Estimated by a model fitted to DFT

Within estimated r²SCAN+rVV10, Im-3m V(110) on Fd-3m Ti2C(110) is found to have a separation work of 4.6 J/m2.

a face-centered cubic Th(100)/cubic Y<sub>2</sub>Ti<sub>2</sub>O<sub>7</sub>(100) stack was studied in estimated r²SCAN+rVV10 (remark: this method failed a lab check: work of separation), where its separation work equals 1.9 J/m2.

Within estimated r²SCAN+rVV10, Fd-3m ScNi2(111) on P63/mmc Tc(10-11) is found to have a separation work of 4.8 J/m2.

a hexagonal AlB<sub>2</sub>(0001)/cubic CuI(110) stack was studied in estimated r²SCAN+rVV10 (remark: this method failed a lab check: work of separation), where its separation work equals 0.7 J/m2.

Within estimated r²SCAN+rVV10, a hexagonal Cr<sub>2</sub>AlC(10-10)/monoclinic NdSe<sub>2</sub>(100) stack (remark: this method failed a lab check: work of separation) is found to have a separation work of 1 J/m2.

Within estimated r²SCAN+rVV10, a tetragonal Ta<sub>2</sub>B(001)/monoclinic LaTaO<sub>4</sub>(100) stack (remark: this method failed a lab check: work of separation) is found to have a separation work of 1.3 J/m2.

Within estimated r²SCAN+rVV10, a cubic Sc<sub>3</sub>InN(110)/orthorhombic BaPdS<sub>2</sub>(110) stack (remark: this method failed a lab check: work of separation) is found to have a separation work of 2.3 J/m2.

Within estimated r²SCAN+rVV10, a B2 ThTe(111)/full-Heusler Co<sub>2</sub>FeSi(100) stack is found to have a separation work of 3.7 J/m2.

Fm-3m TiC(100) on Fm-3m Rh(111) was studied in estimated r²SCAN+rVV10, where its separation work equals 3.6 J/m2.

Within estimated r²SCAN+rVV10, a tetragonal K<sub>2</sub>HgO<sub>2</sub>(001)/rhombohedral NaInS<sub>2</sub>(10-14) stack is found to have a separation work of 0.5 J/m2.

Within estimated r²SCAN+rVV10, a hexagonal BN(0001)/cubic InP(111)B stack is found to have a separation work of 0.3 J/m2.

Within estimated r²SCAN+rVV10, a cubic LaH<sub>2</sub>(111)/cubic FeCo(110) stack is found to have a separation work of 2.3 J/m2.

P-6m2 LiPd(0001) on P213 RhSi(100) was studied in estimated r²SCAN+rVV10, where its separation work equals 2.8 J/m2.

Within estimated r²SCAN+rVV10, Pb(001)/Ta<sub>2</sub>Si(112) (CuAl2 structure) (remark: this method has passed no lab check, and failed one on pairs that react) is found to have an ideal work of separation (W<sub>sep</sub>) of 1.8 J/m2.

P4/mmm MnPt(001) on Pm-3m Cu3Au(110) was studied in estimated r²SCAN+rVV10, where its separation work equals 3.1 J/m2.

an orthorhombic Cu<sub>2</sub>ZnSiS<sub>4</sub>(010)/trigonal La<sub>2</sub>O<sub>2</sub>Se(0001) stack was studied in estimated r²SCAN+rVV10, where its separation work equals 0.6 J/m2.